Rough figures, taken from calculations and perturbed at random.

For reference, the approximate r2SCAN ΔE_seg (bulk Si → interface) for Sb substituting for Ge or Si at the Si0.5Ge0.5/Si(111) heterointerface (1.95 x 10^14 cm^-2) (remark: the alloy is an ordered stand-in) is about 0.01 eV.
Approximate HSE06 complex binding energy (Al_Ga× + N_O••••• -> (Al_Ga–N_O)•••••, energy released on pairing) for aluminum replacing gallium paired with nitrogen replacing oxygen in indium gallium zinc oxide (InGaZnO4) (P2/m, ordered arrangement of the alloy atoms) (remark: Al_Ga–N_O(+5) may not be converged; N_O(+5) may not be converged): about 0.00 eV.
As for Si0.5Ge0.5 contacted by amorphous Ti0.50(Si,Ge)0.50 (sample 1) with B in place of Ge at site 3 of plane 4 (neighboring atoms: 2 Ge, 2 Si), the energy of segregation from the bulk with approximate HSE06+SOC comes out at -0.41 eV.
Modelling Cl_i diffusion in rutile germanium(IV) oxide (q=-1) (remark: In r2SCAN a form with the displaced host atom further from the guest, or the host further rearranged, lies up to 0.3 eV below the lowest compact form) with approximate HSE06, one finds that the migration energy along [0 0 1] is 0.37 eV.
Note on a Σ5(310) grain boundary in Mo with C in hole 1 and C in hole 2, in a 2-fold cell: grain boundary segregation energy per defect with approximate LDA (Quantum ESPRESSO, on a learned potential's structure, mesh ang: 32) is about -1.89 eV.
Approximate r2SCAN metastable transition level ε(6+/5+) measured from the VBM for S on O's site next to interstitial H in monoclinic HfO2 (P21/c) (remark: S_O–H_i(+5) may not be converged; a level of S_O–H_i may be missing): about -0.6 eV.
If approximate HSE06 is used for tungsten replacing hafnium paired with yttrium replacing hafnium in monoclinic hafnium(IV) oxide (P2_1/c), the resulting transition level ε(0/-) measured down from the CBM is 1.7 eV.
Note on the SrHf0.75Ge0.25O3/silver tantalate heterojunction on a (001) PrScO3 substrate: valence band offset (SrHf0.75Ge0.25O3 relative to AgTaO3) with approximate dielectric-dependent hybrid+SOC is -0.94 eV.
